Estimates for ideal, clean interfaces

When Im-3m Cs(110) on P63/mmc Mg(10-10) is calculated with ML-predicted r²SCAN+rVV10, the work of separation is 0.55 J/m².
When full-Heusler Co2MnSn(111) with a L12 ScRh3(111) overlayer is calculated with ML-predicted r²SCAN+rVV10, the work of separation is 4.22 J/m².
When orthorhombic NbB(001) with a cubic TiC(100) overlayer is calculated with ML-predicted r²SCAN+rVV10, the work of separation is 3.5 J/m².
When Fm-3m TiN(100) on P63mc CuI(10-10) is calculated with ML-predicted r²SCAN+rVV10 (remark: this method failed a lab check: work of separation), the work of separation is 0.58 J/m².